Machine-learning estimates, not calculations

When P-4m2 HgCdTe2(100) [zincblende (110)] on P-43m Cu3TaSe4(110) is calculated with ML-r2SCAN+rVV10, the work of separation is 0.53 J/m^2.

When Fdd2 Au2O3(100) on P4mm PbTiO3(100) is calculated with ML-r2SCAN+rVV10, the work of separation is 1.14 J/m^2.

We ran ML-r2SCAN+rVV10 on Fd-3m HfMo2(110) on P6/mmm LaGa2(0001) and found that its work of separation is 3.78 J/m^2.

When Cmcm BaPd(010) on P4/mmm MnPt(110) is calculated with ML-r2SCAN+rVV10, the work of separation is 1.72 J/m^2.